# Neural-network predictions for materials that may not exist

We ran ML-r2SCAN on La₃Sc₆O₂S (C2/m) and found that its plasma frequency is 2.05 eV.
When a-Ge-Se (47 at.% Se, balance Ge) is calculated with an ML model of a learned potential, the density is 4.67 g/cc.
When Gd₂O₃(110) with a BiAlO₃(112̄0) overlayer is calculated with ML-r²SCAN+rVV10 with HSE06 band edges (remark: 4f levels left out), the valence band offset Ev(BiAlO₃) − Ev(Gd₂O₃) is 0.31 eV.
We ran ML-r²SCAN+rVV10 on a-Se-W-Sb (24 at.% W and 19 at.% Sb, balance Se) (remark: a learned potential made the glass) and found that its density is 6.71 g/cc.
We ran ML-r2SCAN on Rh₃PdGe₂ (rhodium palladium germanide) (Pmc2₁) and found that its plasma frequency is 2.68 eV.
We ran ML-RPBE on a (101) slab of intermetallic Ti₉ZnGa₂ (P4/mmm) and found that its work function φ is 3.69 eV.
When Gd on top of BeTe(001) is calculated with ML-r2SCAN, the interface energy per unit area is -1.76 J m⁻².
When Cu at infinite dilution in omega-molybdenum is calculated with ML-r2SCAN, the enthalpy of dissolution of the solute from its elemental form is 0.88 eV.